Approximate values from a learned model for real and hypothetical materials (not simulated directly):

[ML-r2SCAN+rVV10] Sb2Se3(100)/Zr2Se(100) junction (remark: this method failed a lab check): separation work = 1.8 J m⁻²